Machine-learning estimates, not calculations

Crystal, Method, Remark, Work of separation W_sep [J/m²]
R-3m PdCoO2(01-15) on P4132 Nb3Al2C(100), ML-r²SCAN+rVV10, -, 3.95
D022 NbGa3(112) covered by CsCl-type NdHg(110), ML-r²SCAN+rVV10, -, 2.18
Pt(111) on LiYF4(112) (scheelite structure), ML-r²SCAN+rVV10, this method failed a lab check: a work of adhesion's change between two substrates, 0.52
fcc Pt(110) covered by hexagonal Hf5Si3(10-10), ML-r²SCAN+rVV10, -, 6.19
Pt(111) on Ti-ended Ti3AlC2(0001) (312 MAX structure), ML-r²SCAN+rVV10, "this method has passed no lab check, and failed one on pairs that react", 6.14
rhombohedral GeTe(11-20) covered by cubic Mg3NF3(100), ML-r²SCAN+rVV10, -, 0.37
Nb(110) on top of VN(001) (rock salt type), ML-r²SCAN+rVV10, "this method has passed no lab check, and failed one on pairs that react", 2.97
cubic RuAl(111) covered by fcc Pd(110), ML-r²SCAN+rVV10, -, 4.66